# A fitted model's guesses for real and hypothetical materials

compound, space group, system, method, remark, result
AlAs0.125P0.75Sb0.125–aluminum arsenide heterointerface on a (001) Al0.25Ga0.75P substrate, -, -, ML-HSE06 with spin–orbit coupling, this method failed a lab check, conduction band offset (AlAs relative to AlAs0.125P0.75Sb0.125) 0.14 eV
"H-Si-N-C glass (33 at.% Si, 18 at.% N and 14 at.% C, balance H, 2.212 g/cm3)", -, -, ML-r2SCAN+rVV10, a learned potential made the glass, formation energy -0.32 eV atom⁻¹
WTaRbO6, Ima2, -, ML-r²SCAN, -, predicted band gap E_g 3.70 eV
Pt9GaInHf, I4/mmm, (001) surface, ML-r²SCAN, -, vacuum work function 4.57 eV
TiAsO4F, P3, substitutional niobium on the titanium site (NbTi), ML-r2SCAN with HSE06 band edges, further charges may be stable, (1+/0) charge transition level above the VBM 3.96 eV
TaKTe2, C2/c, -, ML-r2SCAN+rVV10, -, predicted band gap E_g 0.07 eV
Na2GeS3, P-1, -, ML-r2SCAN+rVV10, without LO-TO splitting, highest-frequency Γ mode without LO–TO splitting 438 cm^-1
P0.62Nb0.38O2.5 glass, -, -, ML-r2SCAN with HSE06's shift, a learned potential made the glass; this method failed a lab check, predicted Tauc gap energy E_T 4.27 eV
tetragonal NdSF(001)/hafnium oxide (010) [Pbca] interface, -, -, ML-r2SCAN+rVV10 with HSE06 band edges, 4f levels left out, valence band offset (NdSF relative to HfO2) 1.84 eV
P63/mmc MoTe2(0001) on I41/amd ScPO4(100), -, -, ML-r2SCAN+rVV10 with HSE06 band edges, -, valence band offset (MoTe2 relative to ScPO4) 3.89 eV
CoLaN3, C2/m, -, ML-r²SCAN, -, shear modulus 20.9 GPa
Tb2Zn3Rh, P63/mmc, (10-12) surface, ML-r²SCAN, -, vacuum work function 3.20 eV
Al0.4375Ga0.5625As0.625Sb0.375–In0.625Al0.1875Ga0.1875P heterointerface on a (001) In0.125Ga0.875As substrate, -, -, ML-HSE06 with spin–orbit coupling, this method failed a lab check, valence band offset (Al0.4375Ga0.5625As0.625Sb0.375 relative to In0.625Al0.1875Ga0.1875P) 0.87 eV
GaAs0.6875P0.3125/Al0.375Ga0.625P on Al0.5Ga0.5As(001), -, -, ML-HSE06 with spin–orbit coupling, this method failed a lab check, conduction band offset (Al0.375Ga0.625P relative to GaAs0.6875P0.3125) -0.22 eV
TiRh3 deposited on cadmium sulfide (0001), -, -, ML-r2SCAN with HSE06 band edges, this method failed a lab check, electron barrier height -0.06 eV
orthorhombic indium oxyfluoride (101) covered by cubic lead sulfide (100), -, -, ML-r2SCAN+rVV10, this method failed a lab check, work per unit area to separate the interface into two free surfaces 0.66 J/m²